Machine-learned estimates follow: all values approximate what the named method would give, and none is a calculation or measurement. Some random noise has been added.

Within ML-estimated r2SCAN, the interfacial dopant segregation energy for Mg on the Ge sublattice at the interface of Ge(110) with an overlayer of Co (hcp) (remark: an idealized interface) comes to about -2.67 eV.
Our ML-estimated HSE06 estimate of the incremental binding energy (separate cluster and interstitial minus the combined complex, all neutral) for the defect in Ge made by adding a single N interstitial to the Al2V cluster is 4.6 eV.
The pair binding energy (neutral charge states, negative if unbound) that ML-estimated HSE06 assigns to S occupying one P site and a single Ag atom replacing Ga in adjacent positions in the zinc-blende GaP lattice is 2.2 eV.
With ML-estimated HSE06, the total association energy (energy released when the vacancy and all dopants come together, all species neutral) for a vacancy with one Be and two Al on neighbouring lattice sites in germanium is 1.7 eV.
With exchange and correlation described by ML-estimated r2SCAN, the segregation energy (minimum dopant energy over interface sites minus its energy within the semiconductor) for substitutional Zn on the Si site at the boundary between Si(110) and a film of YZn3 (remark: an idealized interface) is about -2.0 eV.
The work of separation for a film of V(110) on rhombohedral oxyfluoride-type YOF(0001) with N at an areal density of 2.0 nm^-2 at the interface (remark: this method failed a lab check: a work of adhesion's change between two substrates), according to ML-estimated r2SCAN+rVV10, is 0.77 J/m².
Result for the first-neighbour pair formed by the Si-on-Mo substitution and an added Mn atom on top of the layer in monolayer MoTe2, ML-estimated HSE06 level, defect binding energy (pair and separate parts all uncharged, positive means bound): 2.27 eV.
Method: ML-estimated HSE06; property: pair dissociation energy (energy needed to split the neutral pair into isolated neutral defects); structure: Ge (Fd-3m) containing H occupying one Ge site and Cu at an interstitial site as nearest neighbours; value: about 2.3 eV.
Turning to an interface between NiSi (MnP type) and SiGe(110) containing the Cu_i defect (remark: an idealized interface), the ML-estimated r2SCAN segregation energy amounts to -1.54 eV.
When a complex of N at a site normally held by Si and the vanadium interstitial at nearest-neighbour separation in silicon is treated with ML-estimated HSE06, the pair binding strength (energy by which the neutral pair lies below its separate neutral constituents) is 2.21 eV.
Estimated neutral-state binding energy for the Ti_i defect directly beside one Al atom in an interstitial position in Ge (Fd-3m) (ML-estimated HSE06): 1.0 eV.
Applied to a single Ti interstitial at the interface between Y and Ge(001) (remark: an idealized interface), ML-estimated r2SCAN gives the dopant segregation energy (best interface site relative to the semiconductor interior, negative if the interface is preferred) as -3.05 eV.
Note that the ML-estimated HSE06 binding energy for the nearest-neighbour pair of the Pt_i defect and Cu on the Mg sublattice in MgO (remark: all defects neutral) is 5.5 eV.
The pair binding energy that ML-estimated HSE06 assigns to the 1NN complex of one N atom in place of a host O atom with an empty O lattice site in zircon, ZrSiO4 (remark: all defects neutral) is about 2.3 eV.
